Surrogate-model predictions

P6_3/mmc Ta2AlC(0001) with a P6_3/mmc Mg(0001) overlayer / ML-r2SCAN+rVV10 / W_sep: 3.6 J/m2
Fm-3m NiO(100) with a Pm-3m BaMoO3(100) overlayer / ML-r2SCAN+rVV10 (remark: this method failed a lab check: work of separation) / W_sep: 2.7 J/m2
Pm-3m Ni3Si(111) with an Im-3m Nb(110) overlayer / ML-r2SCAN+rVV10 / W_sep: 4.6 J/m2
R-3m Sr2NI(0001) with a R-3m RbTbSe2(11-20) overlayer / ML-r2SCAN+rVV10 / W_sep: 0.3 J/m2
I4/mcm Zr2Si(101) with a P6/mmm YCu5(10-10) overlayer / ML-r2SCAN+rVV10 / W_sep: 3.1 J/m2
Ta-terminated Ta2AlC(0001) (211 MAX structure) with a Cu(111) overlayer / ML-r2SCAN+rVV10 (remark: this method has passed no lab check, and failed one on pairs that react) / W_sep: 4.4 J/m2
P4_2/nmc ZrO2(100) with a Fm-3m CoSi2(110) overlayer / ML-r2SCAN+rVV10 (remark: this method failed a lab check: work of separation) / W_sep: 1.5 J/m2
P4_2/mnm MnF2(110) with a P4_12_12 Ti5Si4(101) overlayer / ML-r2SCAN+rVV10 (remark: this method failed a lab check: work of separation) / W_sep: 1.6 J/m2
I4/mmm Mn3Ga(001) on R3m MoS2(0001) / ML-r2SCAN+rVV10 (remark: this method failed a lab check: work of separation) / W_sep: 1.4 J/m2
Pnnm PtO2(100) on I-42d CuInTe2(110) / ML-r2SCAN+rVV10 / W_sep: 1.5 J/m2
BaSO4(100) (baryte structure) with a Zn(0001) overlayer / ML-r2SCAN+rVV10 (remark: this method failed a lab check: a work of adhesion's change between two substrates) / W_sep: 0.3 J/m2
R-3m RbLaS2(10-14) with a Fm-3m NdSb(100) overlayer / ML-r2SCAN+rVV10 (remark: this method failed a lab check: work of separation) / W_sep: 0.9 J/m2
P4/nmm SmSF(001) with a P-42_1c Pd4Se(100) overlayer / ML-r2SCAN+rVV10 (remark: this method failed a lab check: work of separation) / W_sep: 1.7 J/m2
Fm-3m LiI(110) with an I4/mcm Mo2B(101) overlayer / ML-r2SCAN+rVV10 (remark: this method failed a lab check: work of separation) / W_sep: 1 J/m2
Pm-3m TaIr3(111) with a R-3m HgIn(01-12) overlayer / ML-r2SCAN+rVV10 / W_sep: 2.8 J/m2
I41/amd MoB(001) on P4/mmm Sr2Nb5O9(001) / ML-r2SCAN+rVV10 / W_sep: 1.7 J/m2
Pm-3m VTc(111) on Fd-3m HfMo2(110) / ML-r2SCAN+rVV10 / W_sep: 5.5 J/m2
P2_12_12_1 ZnO2H2(010) with an I4/mcm TiSb2(110) overlayer / ML-r2SCAN+rVV10 (remark: this method failed a lab check: work of separation) / W_sep: 1.2 J/m2
Pm-3n W(111) on R-3m BaGeF6(11-20) / ML-r2SCAN+rVV10 (remark: this method failed a lab check: work of separation) / W_sep: 1.1 J/m2
P4/nmm SnO(001) with a Fm-3m TmN(100) overlayer / ML-r2SCAN+rVV10 / W_sep: 0.5 J/m2
P6/mmm CoSn(10-10) with a Cmcm LaRh(010) overlayer / ML-r2SCAN+rVV10 / W_sep: 2.5 J/m2
Fm-3m Cu(100) with an I4/mcm Mo5Ge3(100) overlayer / ML-r2SCAN+rVV10 / W_sep: 2.6 J/m2
P63mc AlN(0001)A on P-3m1 MgO2H2(0001) / ML-r2SCAN+rVV10 / W_sep: 0.7 J/m2
Fm-3m Cu(100) on P-3m1 HfS2(0001) / ML-r2SCAN+rVV10 (remark: this method failed a lab check: work of separation) / W_sep: 1 J/m2